Within ML-r2SCAN meta-GGA, glassy Al–Si–Sc–O (14.3 at.% Al, 12 at.% Si, 11.3 at.% Sc and 62.4 at.% O) (remark: a learned potential made the glass) is found to have a formation energy of -3.22 eV per atom.

Within ML-r2SCAN meta-GGA, paired Al-on-Hf and Hf-on-Al antisites in AlHfN2 [P4/mmm, tetragonal] (charge: 0) is found to have a swap energy ΔE_swap for two nearby atoms of -0.80 eV.

Within ML-r²SCAN with hybrid band edges, the amorphous Lu0.8Si0.2O1.6/GaN heterojunction (remark: a learned potential made the glass; this method failed a lab check) is found to have an electron barrier height of 1.96 eV.

Within an ML model of the study of a defect (r²SCAN+rVV10, against HSE06's band edges), a H_{i} center in Y3ScS6 [P21/m, monoclinic] (remark: further charges may be stable) is found to have an E_form (mid-gap Fermi level, growth conditions favoring the defect) of 0.94 eV.

Within ML-r²SCAN+rVV10 with HSE06 band edges, the AuIn2(111)/ML antimonene junction (remark: this method failed a lab check) is found to have a Schottky barrier Φ_n of 0.73 eV.

The (100) surface of ScGaTe3 [Pnma, orthorhombic] was studied in ML-r²SCAN+rVV10, where its surface energy equals 0.27 J m-2.

Within ML-r²SCAN+rVV10 with HSE06 band edges, the TiN(100)/ML α-In2Se3 (octahedral In down) junction (remark: this method failed a lab check) is found to have a Schottky barrier Φ_n of -0.55 eV.

the rhombohedral trifluoride-structured AlF3(10−10)/CuZn(110) interface was studied in ML-r²SCAN+rVV10 with HSE06 band edges, where its Schottky barrier Φ_n equals 2.45 eV.

the Bi(01-12)/ML SnSe2 junction was studied in ML-r²SCAN+rVV10 with HSE06 band edges (remark: this method failed a lab check), where its Schottky barrier Φ_n equals 0.12 eV.

LaZn3As3 [P63/mmc, hexagonal] was studied in ML-r2SCAN meta-GGA, where its bulk modulus K equals 69 GPa.

4H-SiC(0001) with a Pt2Ge overlayer was studied in ML-r²SCAN with HSE06 band edges (remark: this method failed a lab check), where its Schottky barrier Φ_n equals 1.76 eV.

Within ML-r²SCAN+rVV10, KBa4Na4Fe5O14 [P2/m, monoclinic] is found to have a bulk modulus K of 80 GPa.

Within ML-r²SCAN+rVV10, R-3m RbLuSe2(10-14) on P21/c La2SiO5(100) (remark: this method failed a lab check) is found to have a work of separation W_sep of 0.89 J m-2.

Within an ML model of a dielectric-dependent hybrid with spin–orbit coupling, YScO3/PbHf0.25Ti0.75O3 on SrTiO3(001) (remark: this method failed a lab check) is found to have a conduction-band edge of the second layer above that of the first layer of -3.30 eV.

Within ML-r²SCAN+rVV10, CsTl2ScCl6 [R-3] is found to have a hole mass of 3.13 m0.

LiSm2YTe5 [Immm] was studied in ML-r2SCAN meta-GGA, where its bulk modulus K equals 41.3 GPa.

The (0001) surface of LaCe2N3Cl2 [R32] was studied in ML-r2SCAN meta-GGA, where its ionization energy equals 6.02 eV.

glassy AsS4 was studied in ML-r²SCAN+D3 (remark: a learned potential made the glass), where its formation energy equals 0.02 eV per atom.

Within ML-r2SCAN meta-GGA, the (100) surface of GaAlO3 [C2/m, monoclinic] is found to have a surface energy of 0.70 J m-2.

Within ML-r2SCAN meta-GGA, Zr5Sb3P [P63/mcm, hexagonal] is found to have a bulk modulus K of 123 GPa.

Within ML-r2SCAN meta-GGA, IrNi2ZnO [Amm2] is found to have a bulk modulus K of 196 GPa.

Within ML-r²SCAN with hybrid band edges, the amorphous Hf0.9Ta0.1O1.49N0.37/Si heterojunction (remark: a learned potential made the glass; this method failed a lab check) is found to have an electron barrier height of 1.04 eV.

the interface of GaP with AlAsP (25% P), (001) orientation, at the in-plane lattice constant of GaAs was studied in ML-HSE06 with spin–orbit coupling (remark: this method failed a lab check), where its valence-band edge of the first layer above that of the second layer equals 0.38 eV.

CsPaAs2 [R-3m, rhombohedral] was studied in ML-r2SCAN meta-GGA, where its electronic dielectric permittivity ε_el (r2SCAN meta-GGA) equals 9.6.